ML estimates for materials that may not exist.

Q: What does an ML model of a dielectric-dependent hybrid + SOC give for the SrZrO3/Pb0.5Ca0.5ZrO3 heterojunction, (001) orientation, at the in-plane lattice constant of NdGaO3 (remark: this method failed a lab check)?
A: The valence band step from Ca0.5Pb0.5ZrO3 to SrZrO3 is -1.64 eV.

Q: What does ML-r2SCAN+rVV10 give for As2MgSr2 in #72 (calculated at 300 K)?
A: The kL (no isotope scattering) is 2.30 W/m·K.

Q: What does ML-DFT-r2SCAN give for a MgO4Se(100) slab in #82?
A: The ionisation energy is 8.85 eV.

Q: What does ML-DFT-r2SCAN give for a Ni2Pd(013) slab in #22?
A: The γ_surf is 1.80 J m⁻².